formula, symmetry, system, theory, remark, result
Li2NiP2O7, "C2/c, monoclinic", evaluated at temperature T = 300 K, ML-r²SCAN, -, κ_L (isotopically pure) 4.6 W/(m·K)
amorphous Sn-In-W-Al-O (cation ratio Sn:In:W:Al = 35:26:21:18), -, -, ML-r2SCAN+rVV10, a learned potential made the glass, material density 6.26 g/cm3
amorphous Si20.1Zr10.8B7.7O36.8N24.5, -, -, ML-r2SCAN with HSE06's shift, a learned potential made the glass; this method failed a lab check, predicted Tauc-plot optical bandgap 3.87 eV
NbB3, "P1, triclinic", -, ML-PBEsol+SOC, -, electrical resistivity at 300 K 19.2 uOhm cm
Ti(0001) on La2SiO5(−101) (X1 oxyorthosilicate structure), -, -, ML-r2SCAN+rVV10 with HSE06 band edges, -, electron barrier height 1.67 eV
amorphous B57Zr25Fe18, -, -, ML-r²SCAN, a learned potential made the glass; the modulus is about 15% above a fully relaxed glass's, modulus of elasticity in tension 214 GPa
IrO2(110)/PtTe2 monolayer junction, -, -, ML-r2SCAN+rVV10, -, work per unit area to rigidly separate the interface 1.19 J m⁻²
Ca3NBr3(10-3) surface, "P21/m, monoclinic", -, ML-r2SCAN+rVV10, -, γ_surf 0.40 J m⁻²
InP/InGaP (93.75% In) heterostructure (substrate: InAs0.9375P0.0625(110)), -, -, ML-HSE06+SOC, this method failed a lab check, VBO (InP − In0.9375Ga0.0625P) -0.03 eV
LiSr3SbO6(12-32) surface, "R-3c, rhombohedral", -, ML-r²SCAN, -, γ_surf 1.18 J m⁻²
Mg2GaNi, "P4/mmm, tetragonal", -, ML-r²SCAN, -, bulk modulus B_0 71 GPa
Ca2Si, "Fm-3m, cubic", -, "ML-r2SCAN, quasi-harmonic to first order", -, mean linear thermal expansion coefficient at 300 K from r2SCAN 12.8 ppm/°C
amorphous W9Sb91, -, -, ML-r2SCAN with HSE06's shift, a learned potential made the glass; this method failed a lab check, predicted Tauc-plot optical bandgap 0.61 eV
Ir, "Fm-3m, cubic", Au in dilute solid solution, ML-r²SCAN, -, solution enthalpy referenced to the pure solute element 1.44 eV
AgCuHgSiS4, "I-4, tetragonal", "neutral S vacancy (V_{S}), S-rich", ML-r²SCAN, -, formation energy E_f 1.91 eV
amorphous In0.6Y0.4O0.91N0.39 on InP, -, -, ML-r2SCAN with hybrid band edges, a learned potential made the glass; this method failed a lab check, CBO (barrier for electrons) 0.04 eV
La2AuSn3, "Fmmm, orthorhombic", -, ML-r²SCAN, -, predicted electronic band gap 0.00 eV
MgNbO3, "P-1, triclinic", -, ML-r2SCAN+U and HSE06, -, ion-clamped dielectric constant 4.91
amorphous Na-Zr-O (cation ratio Na:Zr = 64:36), -, -, ML-r²SCAN, a learned potential made the glass, static dielectric constant ε_0 13.1
film of Pt(001) on Bi2O3(−101) (bismite structure), -, -, ML-r2SCAN+rVV10 with HSE06 band edges, -, electron barrier height 1.93 eV
Be2Se7Cl6, "Pnnm, orthorhombic", O at the Cl position (O_{Cl}), ML-r2SCAN+rVV10 with HSE06 band edges, further charges may be stable, (0/+) defect level above the top of the valence band 0.43 eV
amorphous La-Zr-Nb-O (cation ratio La:Zr:Nb = 65:28:7), -, -, ML-r2SCAN with HSE06's shift, a learned potential made the glass; this method failed a lab check, predicted Tauc-plot optical bandgap 4.84 eV
LiNb3O8, "Ibam, orthorhombic", -, ML-r²SCAN, -, bulk modulus B_0 175 GPa
Zr2Ga3Cu2C, "Cmcm, orthorhombic", -, ML-r²SCAN, -, elastic shear modulus 85 GPa